{"compound": "W4Fe7NiO16", "space_group": "Pc, monoclinic", "method": "ML-r²SCAN+U", "predicted VBM–CBM gap [eV]": 1.2}
{"compound": "CaSb(102) surface", "space_group": "Pbca, orthorhombic", "system": "from the bulk band edges", "method": "ML-HSE", "IP [eV]": 3.8}
{"compound": "lead sesquioxide", "space_group": "P21/c, monoclinic", "system": "C_{O}", "method": "ML-r²SCAN with HSE06 band edges", "remark": "further charges may be stable", "(0/-) CTL above the VBM [eV]": 1.4}
{"compound": "LiCl (100) [Fm-3m]/BaSiO3 (001) [P212121] heterostructure", "method": "ML-r²SCAN+rVV10 with HSE06 band edges", "hole barrier from LiCl into BaSiO3 [eV]": -0.2}
{"compound": "diarsenic trisulfide", "space_group": "C2, monoclinic", "method": "ML-r²SCAN and r²SCAN+rVV10", "high-frequency dielectric constant": 6.6}
{"compound": "a-GeSiS (atomic ratio Ge:Si:S = 47:6:47)", "method": "an ML model of a learned potential", "mass density [g cm⁻³]": 3.4}
{"compound": "a-Zr–Al–Ga–O (23 at.% Zr, 9.6 at.% Al, 2.8 at.% Ga and 64.6 at.% O)", "method": "ML-r²SCAN+rVV10", "remark": "a learned potential made the glass", "mass density [g cm⁻³]": 5.0}
{"compound": "amorphous Co48B20Y26Na6", "method": "ML-r²SCAN", "remark": "a learned potential made the glass", "mass density [g cm⁻³]": 5.8}
{"compound": "ZrAgY3S7", "space_group": "P63, hexagonal", "system": "at T = 300 K", "method": "ML-r²SCAN", "kL (no isotope scattering) [W/(m·K)]": 1.2}
{"compound": "Te2SbSe6", "space_group": "C2/m, monoclinic", "method": "ML-r²SCAN+rVV10", "formation energy from the elements [eV atom⁻¹]": -0.1}
{"compound": "LaPaTe4", "space_group": "R-3m", "system": "(10-17) surface", "method": "ML-r²SCAN+rVV10", "IP [eV]": 5.2}
{"compound": "ZnBeMgSe3", "space_group": "P4/mcc, tetragonal", "method": "ML-r²SCANh", "static dielectric constant ε0": 8}
{"compound": "rhenium", "space_group": "P63/mmc, hexagonal", "system": "Ir in dilute solid solution", "method": "ML-r²SCAN", "heat of solution with respect to the pure elemental solute [eV]": -0.7}
{"compound": "MoScO4", "space_group": "P2/c, monoclinic", "system": "O vacancy diffusion, ion charge: -2, path: the easiest", "method": "ML-r²SCAN+U on a learned potential's paths", "activation barrier for hopping [eV]": 0.8}
{"compound": "Si2O7B2", "space_group": "Pn-3, cubic", "method": "ML-r²SCAN", "high-frequency dielectric constant": 2.2}
{"compound": "KTaO3/LaGa0.5Sc0.5O3, coherently strained to (001)-oriented Ba0.5Sr0.5TiO3", "method": "an ML model of a dielectric-dependent hybrid+SOC", "remark": "this method failed a lab check", "hole barrier from KTaO3 into LaGa0.5Sc0.5O3 [eV]": -0.1}
{"compound": "monolayer BiOBr on a Pd (111) electrode", "method": "ML-r²SCAN+rVV10 with HSE06 band edges", "remark": "this method failed a lab check", "electron barrier height [eV]": -0.2}
{"compound": "Be19CrO20", "space_group": "P-4m2", "system": "(001) surface", "method": "ML-r²SCAN+U+rVV10", "IP [eV]": 4.0}
{"compound": "Al3Y3Ac2O12", "space_group": "I4mm, tetragonal", "method": "ML-r²SCAN", "average linear thermal expansion coefficient at 300 K [×10⁻⁶ K⁻¹]": 9}
{"compound": "film of ScB2 (0001) [P6/mmm] on ZnS (110) [F-43m], lattice match 2", "method": "ML-r²SCAN+rVV10 with HSE06 band edges", "remark": "this method failed a lab check", "electron barrier height [eV]": 0.9}
{"compound": "Re (0001) on a bixbyite-structured Sc2O3 (110) substrate", "method": "ML-r²SCAN+rVV10", "remark": "this method failed a lab check", "work of separation W_sep [J/m2]": 1.5}
{"compound": "amorphous As24Sb18Se58", "method": "ML-r²SCAN+D3", "remark": "a learned potential made the glass", "formation energy [eV atom⁻¹]": -0.1}
{"compound": "CuAu (101) on a HfO2 (101) (tetragonal zirconia type) substrate", "method": "ML-r²SCAN+rVV10 with HSE06 band edges", "electron barrier height [eV]": 2.5}
{"compound": "Ag2ZnSnS4", "space_group": "I-42m", "system": "Al on Sn's site, in the growth that favours it most", "method": "ML-r²SCAN with HSE06 band edges", "remark": "further charges may be stable", "midgap formation energy [eV]": 0.4}